Surrogate-model predictions for known or invented materials (not calculations).

We ran ML-r²SCAN on glassy B$_{35}$Si$_{25}$H$_{24}$C$_{16}$ (mass density 1.914 g cm⁻³) (remark: a learned potential made the glass) and found that its zero-frequency dielectric constant is 11.0. When glassy (SnO$_{2}$)$_{0.38}$(GeO$_{2}$)$_{0.38}$(WO$_{3}$)$_{0.16}$(HfO$_{2}$)$_{0.08}$ is calculated with ML-r²SCAN (remark: a learned potential made the glass), the zero-frequency dielectric constant is 10.7.